Surrogate-model predictions

- sapphire (Al2O3), Mo on the Al site paired with a Cu interstitial: ML-HSE06 binding energy of the complex (energy cost of separating the pair) for neutral defects 2.82 eV
- m-HfO2, Fe on the Hf site paired with Mo on the Hf site: surrogate HSE06 binding energy of the complex (energy cost of separating the pair) for Fe(Hf)^{-1} + Mo(Hf)^{+1} ⇌ (Fe(Hf)-Mo(Hf))^{0} 0.41 eV
- β-Ga2O3, N on the O site paired with the O self-interstitial: ML-predicted HSE06 binding energy of the complex (energy cost of separating the pair) for neutral defects 0.65 eV
- quartz (SiO2) [P3_221], Ga on the O site paired with a Fe interstitial: ML-HSE06 binding energy of the complex (energy cost of separating the pair) for Ga(O)^{+2} + Fe(i)^{+1} ⇌ (Ga(O)-Fe(i))^{+3} -0.1 eV
- 4H-SiC, B on the C site paired with Mg on the Si site: surrogate HSE06 binding energy of the complex (energy cost of separating the pair) for B(C)^{0} + Mg(Si)^{0} ⇌ (B(C)-Mg(Si))^{0} 1.4 eV
- monoclinic ZrO2, Sc on the Zr site paired with Zn on the Zr site: ML-predicted HSE06 binding energy of the complex (energy cost of separating the pair) for Sc(Zr)^{-1} + Zn(Zr)^{0} ⇌ (Sc(Zr)-Zn(Zr))^{-1} 0.53 eV
- GaN, As on the Ga site paired with Sc on the Ga site: surrogate HSE06 binding energy of the complex (energy cost of separating the pair) for neutral defects 0.25 eV
- zinc-blende Si0.5Ge0.5, Al on the Si site paired with a vacancy on the Si sublattice, modeled as an ordered alloy: estimated HSE06 binding energy of the complex (energy cost of separating the pair) for Al(Si)^{-1} + V(Si)^{-1} ⇌ (Al(Si)-V(Si))^{-2} -0.14 eV
- MgO [Fm-3m], In on Mg's site next to interstitial N: ML-HSE06 binding energy of the complex (energy cost of separating the pair) for In(Mg)^{+1} + N(i)^{0} ⇌ (In(Mg)-N(i))^{+1} -0.03 eV
- HfZrO4 [Pc], Mn on Hf's site next to interstitial O, an ordered alloy: surrogate HSE06 binding energy of the complex (energy cost of separating the pair) for Mn(Hf)^{-1} + O(i)^{-2} ⇌ (Mn(Hf)-O(i))^{-3} 0.19 eV
- Si, substitutional N paired with a Fe interstitial: ML-estimated HSE06 binding energy of the complex (energy cost of separating the pair) for N(Si)^{0} + Fe(i)^{0} ⇌ (N(Si)-Fe(i))^{0} 1.31 eV
- 2H-MoS2, Re on the Mo site paired with a Mn interstitial: ML-predicted HSE06 binding energy of the complex (energy cost of separating the pair) for EF at the VBM -0.82 eV
- bixbyite In2O3 [Ia-3], Ge on In's site next to Ge on In's site: ML-HSE06 binding energy of the complex (energy cost of separating the pair) for Ge(In)^{+1} + Ge(In)^{+1} ⇌ (Ge(In)-Ge(In))^{+2} -0.3 eV
- Ge, substitutional Cl paired with substitutional Zn: surrogate HSE06 binding energy of the complex (energy cost of separating the pair) for Cl(Ge)^{+2} + Zn(Ge)^{-2} ⇌ (Cl(Ge)-Zn(Ge))^{0} 1.92 eV
- h-BN, C on the N site paired with Mo on the B site: estimated HSE06 binding energy of the complex (energy cost of separating the pair) for C(N)^{0} + Mo(B)^{+1} ⇌ (C(N)-Mo(B))^{+1} 2.37 eV
- zinc-blende GaAs [F-43m], W on Ga's site next to W on Ga's site: ML-estimated HSE06 binding energy of the complex (energy cost of separating the pair) for W(Ga)^{+1} + W(Ga)^{+1} ⇌ (W(Ga)-W(Ga))^{+2} 0.12 eV
- beta-Si3N4, Sr on the Si site paired with Zr on the Si site: estimated HSE06 binding energy of the complex (energy cost of separating the pair) for EF at the CBM -1.64 eV
- tetragonal GeO2, Al on the Ge site paired with Cd on the Ge site: ML-HSE06 binding energy of the complex (energy cost of separating the pair) for Al(Ge)^{-1} + Cd(Ge)^{-1} ⇌ (Al(Ge)-Cd(Ge))^{-2} -0.12 eV
- wurtzite BeO [P6_3mc], Lu on the Be site paired with a vacancy on the O sublattice: estimated HSE06 binding energy of the complex (energy cost of separating the pair) for Lu(Be)^{-1} + V(O)^{-1} ⇌ (Lu(Be)-V(O))^{-2} 5.87 eV
- ZnO, Si on the Zn site paired with a Be interstitial: surrogate HSE06 binding energy of the complex (energy cost of separating the pair) for Si(Zn)^{+2} + Be(i)^{+2} ⇌ (Si(Zn)-Be(i))^{+4} -1.74 eV